Surrogate-model predictions

{"formula": "tetragonal CuAu(001)/orthorhombic Ni3B(010) stack", "xc": "surrogate r2SCAN+rVV10", "work of separation (WoS) [J m⁻²]": 4.2}
{"formula": "Pm-3m ZrRu(100) on Fm-3m ThSe(100)", "xc": "surrogate r2SCAN+rVV10", "work of separation (WoS) [J m⁻²]": 3}